{"compound": "glassy Si0.86Ti0.14O2", "method": "ML-r2SCAN+rVV10", "remark": "a learned potential made the glass", "E [GPa]": 63}
{"compound": "ordered CdTe0.25Se0.75", "space_group": "R3m", "system": "Vac(Cd)^×, Cd-rich", "method": "ML-r2SCAN+rVV10", "defect formation energy [eV]": 2.39}
{"compound": "a-ZrO2 with a crystalline Sb3NbC4 overlayer", "method": "ML-DFT-r2SCAN", "remark": "a learned potential made the glass; this method failed a lab check", "effective work function of the metal on the dielectric [eV]": 4.25}
{"compound": "NaZnMnF6", "space_group": "P-31c", "method": "ML-r2SCAN+U", "electron effective mass m* [m₀]": 18.4}